Estimates for ideal, clean interfaces

{"compound": "P6/mmm HfB2(0001) on P6/mmm YGa2(10-11)", "method": "ML-r²SCAN+rVV10", "ideal work of separation [J/m^2]": 3.53}
{"compound": "L21 Co2FeAl(100)/rhombohedral Zr3O(0001)", "method": "ML-r²SCAN+rVV10", "ideal work of separation [J/m^2]": 5.27}
{"compound": "hexagonal LiPd(10-10)/orthorhombic Sr3Sn2O7(100)", "method": "ML-r²SCAN+rVV10", "remark": "this method failed a lab check: work of separation", "ideal work of separation [J/m^2]": 1.17}
{"compound": "rutile RuO2(110)/tetragonal KAlF4(001)", "method": "ML-r²SCAN+rVV10", "remark": "this method failed a lab check: work of separation", "ideal work of separation [J/m^2]": 0.18}
{"compound": "hexagonal Be(0001)/cubic TiW(100) [bcc (100)]", "method": "ML-r²SCAN+rVV10", "ideal work of separation [J/m^2]": 3.54}
{"compound": "tetragonal MoO2(101)/hexagonal LaZn5(0001)", "method": "ML-r²SCAN+rVV10", "ideal work of separation [J/m^2]": 2.3}
{"compound": "F-43m TiPtGe(100) on Cmcm Sr3Sn2O7(100)", "method": "ML-r²SCAN+rVV10", "ideal work of separation [J/m^2]": 1.95}
{"compound": "Immm CsS(010) on P-3m1 CaO2H2(0001)", "method": "ML-r²SCAN+rVV10", "ideal work of separation [J/m^2]": 0.23}
{"compound": "P-62m Pd2Ge(11-21) on I-42d ZnSnSb2(110)", "method": "ML-r²SCAN+rVV10", "remark": "this method failed a lab check: work of separation", "ideal work of separation [J/m^2]": 1.42}
{"compound": "Pt3Sn(111)/Mg-ended KMgF3(001) (cubic perovskite structure) interface", "method": "ML-r²SCAN+rVV10", "remark": "this method failed a lab check: a work of adhesion's change between two substrates", "ideal work of separation [J/m^2]": 0.5}
{"compound": "B2 VTc(110)/cubic BaNbO3(100)", "method": "ML-r²SCAN+rVV10", "ideal work of separation [J/m^2]": 2.62}
{"compound": "tetragonal W2B(101)/CsCl-type YbIn(100)", "method": "ML-r²SCAN+rVV10", "ideal work of separation [J/m^2]": 3.23}
{"compound": "I4/m Nb4N5(100) on P63/mmc TiSe(10-10)", "method": "ML-r²SCAN+rVV10", "ideal work of separation [J/m^2]": 1.64}
{"compound": "tetragonal PdHg(111)/β-ThCl4(101)", "method": "ML-r²SCAN+rVV10", "remark": "this method failed a lab check: work of separation", "ideal work of separation [J/m^2]": 0.45}
{"compound": "cubic V3Ge(100)/trigonal Sc2C(0001)", "method": "ML-r²SCAN+rVV10", "ideal work of separation [J/m^2]": 3.07}
{"compound": "L21 Co2FeAl(111)/fcc Pb(100)", "method": "ML-r²SCAN+rVV10", "ideal work of separation [J/m^2]": 2.4}